* cubic sodium bromide (100)/cubic rubidium selenide (110) stack, fit 3: ML-r2SCAN+rVV10 (remark: this method failed a lab check) W_sep 0.27 J m-2
* hexagonal niobium nitride (10-10)/tetragonal bismuth oxybromide (001) stack, fit 2: ML-r2SCAN+rVV10 (remark: this method failed a lab check) W_sep 0.25 J m-2
* cubic LaRu2(111)/cubic zirconia(111) stack: ML-r2SCAN+rVV10 (remark: this method failed a lab check) W_sep 1.29 J m-2
* Fm-3m SrSe(100) on P-3m1 Pr2O2S(0001): ML-r2SCAN+rVV10 (remark: this method failed a lab check) W_sep 0.58 J m-2